Machine-learning estimates, not calculations

| formula | method | remark | work of separation [J/m²] |
|---|---|---|---|
| Fm-3m Ag(110) on R-3m BaGeF6(01-12) | ML-r2SCAN+rVV10 | this method failed a lab check: work of separation | 0.55 |
| P4/mbm YB4(100) on Pm-3m ZrRu(111) | ML-r2SCAN+rVV10 | - | 3.42 |
| ScSe(100) on top of BeO(10-10) | ML-r2SCAN+rVV10 | this method failed a lab check: work of separation | 0.41 |
| Al(111) on top of ZrO$_{2}$(−111) (baddeleyite type) | ML-r2SCAN+rVV10 | this method failed a lab check: a work of adhesion's change between two substrates | 0.97 |
| Pm-3m HfIr3(100) on Cmce Ba5Sb4(100) | ML-r2SCAN+rVV10 | this method failed a lab check: work of separation | 3.05 |
| Im-3m Cs(110) on Cmcm NaAlF4(010) | ML-r2SCAN+rVV10 | this method failed a lab check: work of separation | 0.26 |
| YB$_{4}$(100) on top of Ta(111) | ML-r2SCAN+rVV10 | - | 3.34 |
| Co$_{2}$AlSi$_{2}$(0001) on top of LaNbO$_{4}$(22-1) | ML-r2SCAN+rVV10 | this method failed a lab check: work of separation | 1.43 |
| I4/mmm TiAl3(101) on P3121 GeO2(10-11) | ML-r2SCAN+rVV10 | this method failed a lab check: work of separation | 2.93 |
| Zr(0001) on top of C(001) (diamond type) | ML-r2SCAN+rVV10 | this method failed its lab check | 4.46 |
| Fm-3m YH2(111) on P63/mmc Er(10-11) | ML-r2SCAN+rVV10 | - | 1.88 |
| Cu$_{6}$Sn$_{5}$(001) on top of Ta(110) | ML-r2SCAN+rVV10 | - | 3.34 |
| TiAl$_{3}$(001) on top of AlSb(100) | ML-r2SCAN+rVV10 | this method failed a lab check: work of separation | 2.16 |
| Fm-3m PbTe(110) on P-4m2 InGaP2(112) [zincblende (110)] | ML-r2SCAN+rVV10 | - | 0.46 |
| Cr(100) on top of ScPt$_{3}$(110) | ML-r2SCAN+rVV10 | - | 4.94 |
| RuO$_{2}$(100) on top of SrCN$_{2}$(01-12) | ML-r2SCAN+rVV10 | this method failed a lab check: work of separation | 0.93 |
| ZrSiSe(001) on top of RuAl(111) | ML-r2SCAN+rVV10 | - | 1.95 |
| cubic CsPbBr$_{3}$(100) on top of SrBi$_{2}$O$_{4}$(100) | ML-r2SCAN+rVV10 | - | 0.3 |
| WC(10-11) on top of PrMg(100) | ML-r2SCAN+rVV10 | - | 3.43 |
| Cu$_{3}$Al(001) on top of ZnF$_{2}$(110) | ML-r2SCAN+rVV10 | this method failed a lab check: work of separation | 0.75 |
| R-3m MgAl2Se4(0001) on Fm-3m SrCl2(111) | ML-r2SCAN+rVV10 | - | 0.17 |
| LaMg(100) on top of TiO$_{2}$(101) [I4$_{1}$/amd] | ML-r2SCAN+rVV10 | this method failed a lab check: work of separation | 2.22 |
| Im-3m W(110) on Fm-3m SrPo(100) | ML-r2SCAN+rVV10 | this method failed a lab check: work of separation | 1.28 |
| Ti$_{2}$N(111) on top of MoP(0001) | ML-r2SCAN+rVV10 | - | 5.01 |
| P6/mmm NbAu2(10-10) on Pm-3m YbHg(110) | ML-r2SCAN+rVV10 | - | 2.65 |
| AlInN$_{2}$(100) [wurtzite (11-20)] on top of ZnAl$_{2}$Se$_{4}$(100) | ML-r2SCAN+rVV10 | - | 0.94 |
| YMg(110) on top of NiTe$_{2}$(0001) | ML-r2SCAN+rVV10 | - | 2.08 |
| LaS(100) on top of CuAu$_{3}$(111) | ML-r2SCAN+rVV10 | - | 1.94 |
| Mo$_{5}$Si$_{3}$(100) on top of ThGe(100) | ML-r2SCAN+rVV10 | - | 3.07 |
| YPt$_{3}$(111) on top of Al$_{5}$C$_{3}$N(0001) | ML-r2SCAN+rVV10 | this method failed a lab check: work of separation | 1.73 |
| Pbcn Mo2C(111) on P63/mmc VP(10-10) | ML-r2SCAN+rVV10 | - | 3.36 |
| Sn(100) on top of rhombohedral perovskite-structured LaAlO$_{3}$(11−20) | ML-r2SCAN+rVV10 | this method failed a lab check: a work of adhesion's change between two substrates | 0.67 |